Estimates, from a fitted model

Columns: ML-estimated elastic constant C12 [GPa]; ML-estimated microhardness [GPa]; ML-estimated modulus of rigidity [GPa]
Ni3.04Al0.66Ga0.22Ta0.08 153, 3.84, 82
Cl5NZn4 27.4, 1.60, 14.6
PtBi2K2Cs6Cl16 10.4, 0.79, 7.8
Li3CaTa3F20 (lithium calcium tantalum fluoride) 11.8, 2.26, 16.6
Sr2Ti7O16 (strontium titanium oxide) 112, 8.4, 68
Tb2Ga9NiGe2 (terbium gallium nickel germanide) 50, 3.66, 40.2
ZnF1.7H0.3 63, 3.25, 26.9
Lu-V-Fe-Pb compound Lu0.45V0.45Fe6Pb6 45.0, 3.21, 38.2
GeIrO4 108, 16.9, 104
Ta3Ge (tantalum germanide) 133, 9.4, 81
Mn6Cl 48.7, 4.53, 52
Cr-Au-Pd compound CrAuPd 131, 2.70, 51
Ba2TbAsO6 80, 7.5, 80
Al2.31O1.69 (aluminum oxide) 74, 10.6, 86
CsDy3H10 (cesium dysprosium hydride) 20.3, 3.57, 27.9
TaIn2BiS7 (tantalum indium bismuth sulfide) 27.0, 2.04, 22.0
Ta-Nb compound Ta0.15Nb0.85 131, 0.94, 39.3
Rb2AgBiBr6 (rubidium silver bismuth bromide) 18.4, 0.66, 8.2
K3CeF6 (potassium cerium fluoride) 18.2, 1.99, 16.6
Ca4Ba3Ag3N2F11 47.7, 3.28, 31.2
CoSrIF4 25.8, 2.43, 19.9
Fe2.925Ca0.081Mg0.069Al1.9Si0.9Sr2.1O12 85, 8.8, 49.9
Fe-Ni compound Fe0.48Ni3.52 151, 1.64, 85
Sn0.8Co5.372H0.948W0.88 149, 7.0, 80